These calculated values have been blurred a little, so none is exact

When a lutetium dopant on a hafnium site complexed with a fluorine dopant on an oxygen site in monoclinic hafnium oxide in P2_1/c is calculated with approximate HSE06, the binding energy (positive if they attract) (F_O(0) + Lu_Hf(-1) → F_O–Lu_Hf(-1)) is 0.47 eV. When a cadmium dopant on a gallium site complexed with a beryllium dopant on a gallium site in wurtzite gallium nitride in P6_3mc is calculated with approximate HSE06, the binding energy (positive if they attract) (Be_Ga(-1) + Cd_Ga(0) → Be_Ga–Cd_Ga(-1)) is 0.54 eV. We ran approximate HSE06 on a tungsten dopant on a hafnium site complexed with a gallium dopant on a hafnium site in ordered Hf0.5Zr0.5O2 in Pc (compositionally ordered alloy) (remark: some electrons of Ga_Hf–W_Hf(-4) may be the host's own; some electrons of W_Hf(-3) may be the host's own; a level of Ga_Hf–W_Hf may be missing) and found that its binding energy (positive if they attract) (Ga_Hf(-1) + W_Hf(-3) → Ga_Hf–W_Hf(-4)) is -0.11 eV. When C on O's site next to Hf on In's site in bixbyite In2O3 in Ia-3 is calculated with approximate HSE06 (remark: the host may rearrange around C_O–Hf_In(+5); C_O–Hf_In(+5) may not be converged; the host may rearrange around C_O(+4)), the binding energy (positive if they attract) (C_O(+4) + Hf_In(+1) → C_O–Hf_In(+5)) is -1.67 eV. When a chlorine dopant on a selenium site complexed with a chlorine dopant on a selenium site in 2H-tungsten diselenide is calculated with approximate HSE06, the binding energy (positive if they attract) (Fermi level at the conduction band's bottom) is 0.8 eV. We ran approximate HSE06 on an oxygen vacancy defect complexed with a silicon dopant on a scandium site in cubic scandium oxide and found that its binding energy (positive if they attract) (Si_Sc(-1) + v_O(0) → Si_Sc–v_O(-1)) is 1.04 eV. When the carbon self-interstitial complexed with antisite carbon on the silicon sublattice in 4H-silicon carbide in P6_3mc is calculated with approximate HSE06, the binding energy (positive if they attract) (Fermi level at the conduction band's bottom) is 3.18 eV. When a substitutional platinum atom complexed with a substitutional arsenic atom in c-silicon is calculated with approximate HSE06, the binding energy (positive if they attract) (As_Si(+1) + Pt_Si(-1) → As_Si–Pt_Si(0)) is 0.83 eV. When antisite gallium on the arsenic sublattice complexed with a carbon dopant on an arsenic site in ZB gallium arsenide is calculated with approximate HSE06, the binding energy (positive if they attract) (between neutral defects) is 0.11 eV. We ran approximate HSE06 on a fluorine interstitial complexed with a substitutional aluminum atom in diamond-cubic germanium and found that its binding energy (positive if they attract) (between neutral defects) is 1.57 eV. When Al on Zn's site next to a vacancy of Zn in zinc-blende ZnS in F-43m is calculated with approximate HSE06 (remark: the host may rearrange around Al_Zn–v_Zn(+1)), the binding energy (positive if they attract) (Al_Zn(+1) + v_Zn(0) → Al_Zn–v_Zn(+1)) is 0.18 eV. We ran approximate HSE06 on an oxygen interstitial complexed with antisite silicon on the nitrogen sublattice in beta-silicon nitride in P6_3/m (remark: Si_N–O_i(+3) can rearrange into a lower defect; the host may rearrange around Si_N–O_i(+3); Si_N–O_i can rearrange into a lower defect) and found that its binding energy (positive if they attract) (Fermi level at the valence band's top) is 4.87 eV. We ran approximate HSE06 on a tin dopant on a gallium site complexed with a lithium dopant on a gallium site in monoclinic gallium oxide and found that its binding energy (positive if they attract) (Fermi level at mid-gap) is 0.94 eV. When Ga on Ti's site next to a vacancy of O in rutile TiO2 in P42/mnm is calculated with approximate HSE06 (remark: sensitive to the host's soft mode), the binding energy (positive if they attract) (Ga_Ti(0) + v_O(+2) → Ga_Ti–v_O(+2)) is 0.47 eV. When a phosphorus dopant on a tellurium site complexed with a phosphorus dopant on a tellurium site in ZnTe (zinc telluride) in F-43m is calculated with approximate HSE06, the binding energy (positive if they attract) (P_Te(-1) + P_Te(-1) + 2 h⁺ → P_Te–P_Te(0)) is -0.14 eV. When a lanthanum dopant on an aluminum site complexed with a fluorine dopant on an oxygen site in α-alumina in R-3c is calculated with approximate HSE06 (remark: the host may rearrange around F_O–La_Al(+3)), the binding energy (positive if they attract) (Fermi level at the valence band's top) is 0.11 eV. When a tantalum dopant on a zirconium site complexed with a germanium dopant on a zirconium site in monoclinic zirconia in P2_1/c is calculated with approximate HSE06, the binding energy (positive if they attract) (Ge_Zr(+1) + Ta_Zr(+1) → Ge_Zr–Ta_Zr(+2)) is 0.17 eV. We ran approximate HSE06 on a molybdenum vacancy defect complexed with a molybdenum vacancy defect in 2H-molybdenum disulfide in P6_3/mmc (remark: v_Mo–v_Mo can rearrange into a lower defect) and found that its binding energy (positive if they attract) (between neutral defects) is 2.39 eV. We ran approximate HSE06 on a scandium dopant on an aluminum site complexed with a boron dopant on an aluminum site in w-aluminum nitride and found that its binding energy (positive if they attract) (B_Al(0) + Sc_Al(0) → B_Al–Sc_Al(0)) is -0.05 eV. When a nitrogen dopant on an oxygen site complexed with a fluorine dopant on an oxygen site in ZrSiO4 (zirconium silicate) in I4_1/amd is calculated with approximate HSE06 (remark: F_O–N_O(+5) may not be converged; the host may rearrange around F_O–N_O(+5); the host may rearrange around N_O(+4)), the binding energy (positive if they attract) (F_O(+1) + N_O(+4) → F_O–N_O(+5)) is -0.56 eV. When Mg on Al's site next to a vacancy of Al in rhombohedral LaAlO3 in R-3c is calculated with approximate HSE06 (remark: the host may rearrange around Mg_Al–v_Al(+2); the host may rearrange around v_Al(+2); a lower state of v_Al(+2) may be missing), the binding energy (positive if they attract) (Mg_Al(0) + v_Al(+2) → Mg_Al–v_Al(+2)) is 0.66 eV. We ran approximate HSE06 on an aluminum dopant on a zinc site complexed with an aluminum dopant on a zinc site in InGaZnO4 (IGZO) in P2/m (compositionally ordered alloy) and found that its binding energy (positive if they attract) (Al_Zn(+1) + Al_Zn(+1) → Al_Zn–Al_Zn(+2)) is -0.62 eV. We ran approximate HSE06 on Mg on B's site next to Mg on B's site in h-BN in P63/mmc (remark: Mg_B–Mg_B can rearrange into a lower defect) and found that its binding energy (positive if they attract) (Fermi level at the conduction band's bottom) is 0.5 eV. When a germanium dopant on an yttrium site complexed with an aluminum dopant on an yttrium site in C-type yttrium oxide is calculated with approximate HSE06 (remark: the host may rearrange around Al_Y–Ge_Y(+3)), the binding energy (positive if they attract) (Al_Y(+2) + Ge_Y(+1) → Al_Y–Ge_Y(+3)) is 0.33 eV.